# Surrogate-model predictions for materials that may not exist (not first-principles results)

- K$_{0.5}$Ag$_{0.5}$Ta$_{0.5}$Nb$_{0.5}$O$_{3}$/Sr$_{0.5}$Ca$_{0.5}$Sn$_{0.25}$Ti$_{0.75}$O$_{3}$ heterostructure, (001) orientation, at the in-plane lattice constant of KTaO$_{3}$: an ML model of a dielectric-dependent hybrid+SOC (remark: this method failed a lab check) valence band offset of K$_{0.5}$Ag$_{0.5}$Ta$_{0.5}$Nb$_{0.5}$O$_{3}$ with respect to Sr$_{0.5}$Ca$_{0.5}$Sn$_{0.25}$Ti$_{0.75}$O$_{3}$ 0.34 eV
- Ge/In$_{0.0625}$Ga$_{0.9375}$As$_{0.9375}$P$_{0.0625}$ heterostructure, (001) orientation, at the in-plane lattice constant of ZnSe: ML-HSE06+SOC (remark: this method failed a lab check) conduction band offset of In$_{0.0625}$Ga$_{0.9375}$As$_{0.9375}$P$_{0.0625}$ with respect to Ge -0.04 eV
- a-Hf$_{0.6}$Sn$_{0.4}$O$_{2}$ deposited on GaN: ML-r2SCAN with hybrid band edges (remark: a learned potential made the glass; this method failed a lab check) conduction band offset of Hf$_{0.6}$Sn$_{0.4}$O$_{2}$ with respect to GaN 0.31 eV
- Al$_{2}$MgGeAs$_{4}$ (I$\bar{4}$2m, no. 121), (101) face, from the bulk band edges: ML-hybrid DFT (HSE06) ionization potential (IP) 5.29 eV
- CuGeO$_{3}$·H$_{2}$O (R$\bar{3}$, no. 148): ML-DFT (r2SCAN) electron band mass 20.4 m0
- Sn$_{8}$Mg$_{9}$Sr$_{3}$O$_{28}$ (Cc, no. 9): ML-DFT (r2SCAN) formation energy -2.44 eV atom⁻¹
- OF$_{7}$P (P$\bar{1}$, no. 2): ML-PBE0 ε$_{s}$ 3.62
- I41md NbAs(103) on I-42d CuAlTe2(110): ML-r2SCAN+rVV10 (remark: this method failed a lab check) work of separation 0.79 J/m2